amorphous Ti32B38Ta30 by ML-r²SCAN (remark: a learned potential made the glass) => dens. 9.3 g cm⁻³
glassy Sn0.67Zr0.2Y0.13O1.36N0.38 by ML-r2SCAN+rVV10 (remark: a learned potential made the glass) => dens. 6.2 g cm⁻³
glassy ZrO2-SiO2-HfO2 (molar ratio 83:15:2) by ML-r2SCAN+rVV10 (remark: a learned potential made the glass) => dens. 5.1 g cm⁻³
glassy Ge31Sb42Se27 (at.%) by ML-r2SCAN+rVV10 (remark: a learned potential made the glass) => dens. 5.5 g cm⁻³
amorphous Ta63Al24Nb13 oxide by ML-r2SCAN+rVV10 (remark: a learned potential made the glass) => dens. 6.3 g cm⁻³
non-crystalline Al74Ti16W10 (at.%) by ML-r²SCAN (remark: a learned potential made the glass) => dens. 4.8 g cm⁻³
glassy Ga2O3–La2O3–ZrO2 (51.9 mol% Ga2O3, 33.3 mol% La2O3, 14.8 mol% ZrO2) by ML-r2SCAN+rVV10 (remark: a learned potential made the glass) => dens. 5.6 g cm⁻³
amorphous Si35Te55S10 by ML-r2SCAN+rVV10 (remark: a learned potential made the glass) => dens. 4.0 g cm⁻³
glassy Y0.49Si0.38Zr0.13O0.7N0.7 by ML-r2SCAN+rVV10 (remark: a learned potential made the glass) => dens. 4.5 g cm⁻³
amorphous Zr60Al26Ba14 oxide by ML-r2SCAN+rVV10 (remark: a learned potential made the glass) => dens. 4.9 g cm⁻³
amorphous Si63Zr32Y5 oxynitride with 28% N by ML-r2SCAN+rVV10 (remark: a learned potential made the glass) => dens. 3.7 g cm⁻³
glassy Si0.48Ba0.27Al0.15Ca0.1O1.17N0.26 by ML-r2SCAN+rVV10 (remark: a learned potential made the glass) => dens. 3.7 g cm⁻³